A fitted model's guesses for known or invented materials (not simulated directly).

When Am2O7SiZn2 (space group P-42_1m) is calculated with ML-HSE06, the predicted energy band gap is 2.85 eV.
When AsCs2FO3 (space group P-1) is calculated with ML-r2SCAN, the hole effective mass is 18.3 mₑ.
We ran ML-r²SCAN+U and HSE06 on K2MnAlF7 (space group P1) and found that its high-frequency dielectric constant is 2.00.
We ran ML-r²SCAN+U on SrCaGdSbO6 (space group I-4m2) (remark: without LO-TO splitting) and found that its ω_max(Γ) is 728 cm⁻¹.